Estimates, from a fitted model

ML-estimated formation energy [eV/atom]:
BiHo₂: -0.80
Cr₀.₄Zr₀.₆Cl₃.₁: -1.83
Cs₂Se: -1.32
AgNi₄ClO₄: -1.06
Ta₃TbO₉: -3.30
Pr₂Si₂S₇: -1.60
AsI₅: -0.06
NaNdH4: -0.51
CsInCl4: -1.73
EuNO₃: -1.77
Cs4Lu3Ni15Mo2: -0.15
Nd₂CaO₄: -3.58
CuTa: 0.01
Mg₀.₉Li₀.₁: -0.04
hexagonal Pd₅Zr [#191]: -0.54
NiGaTi₂: -0.47
YNiBr3: -1.59
K2NaLaCl6 [Fm-3m]: -2.42
SnRb₂F₆: -2.97
Fe₂BaO₃: -2.02
ScSbO₄: -2.65
cubic BiEu [#225]: -1.07
Au₀.₁₅Cu₀.₁₅Ag₀.₀₇Te₀.₆₃: -0.09
F6Na2Mn: -2.80
Cd₀.₉₇Zn₀.₀₃O: -1.34
Al₁₂BaO₁₉: -3.48
In₀.₀₂TePb₀.₉₈: -0.36
B2ZnO4: -2.52
K₀.₇₄Na₀.₂₆Cl: -2.23
Sb₂Cl₃OF₃: -1.61
Ag2H2C2O5: -0.95
La₂PH₃: -1.02